Predictions of a model fitted to DFT for materials that may not exist (not calculations):

With ML-r2SCAN on a learned potential's paths, we obtain for O migration by the vacancy mechanism in Ca2TiO4 (I4/mmm) (charge: -2, path: the easiest) an activation energy for migration of 0.59 eV. With ML-HSE06 on a learned potential's paths, we obtain for Mo vacancy migration in SnGeMoO6 (P42nm, #102) (ion charge: 1, path: the easiest) an activation energy for migration of 2.50 eV. With ML-HSE06 on a learned potential's paths, we obtain for Li vacancy migration in Na2LiAlP2 (Cmce, #64) (ion charge: 2, path: the easiest) an activation energy for migration of 0.77 eV. With ML-r2SCAN+U on a learned potential's paths, we obtain for diffusion of interstitial Li in LiMnGe2O6 (C2/c, #15) (ion charge: 1, path: the easiest) an activation energy for migration of 0.52 eV. With ML-HSE06 on a learned potential's paths, we obtain for O vacancy migration in HfO2 (Pbca, #61) (ion charge: -2, path: the easiest) an activation energy for migration of 0.67 eV. Calculations on H migration by the vacancy mechanism in H2CdGeS4 (Pmn21) (charge: 1, path: the easiest) with ML-HSE06 on a learned potential's paths yield an activation energy for migration of 0.83 eV. Calculations on diffusion of interstitial Al in AlB3O6 (C2/m, #12) (ion charge: 2, path: the easiest) with ML-r2SCAN on a learned potential's paths yield an activation energy for migration of 1.30 eV. With ML-HSE06 on a learned potential's paths, we obtain for Li migration by the vacancy mechanism in LiGa(SeO3)2 (I-42d) (charge: 3, path: the easiest) an activation energy for migration of 0.80 eV. With ML-HSE06 on a learned potential's paths, we obtain for diffusion of interstitial Cu in Cu2PbSiS4 (P-43m, #215) (ion charge: 1, path: the easiest) an activation energy for migration of 0.16 eV. With ML-r2SCAN on a learned potential's paths, we obtain for diffusion of interstitial Cd in Cd3SiO (Imma, #74) (ion charge: 2, path: the easiest) an activation energy for migration of 0.16 eV. With ML-HSE06 on a learned potential's paths, we obtain for O vacancy migration in Zr3O3N2 (C2/c, #15) (ion charge: -2, path: the easiest) an activation energy for migration of 1.12 eV. With ML-r2SCAN on a learned potential's paths, we obtain for Zn vacancy migration in ordered Zn0.5Cd0.5Se (I-42d, #122) (ion charge: 2, path: the easiest) an activation energy for migration of 1.24 eV.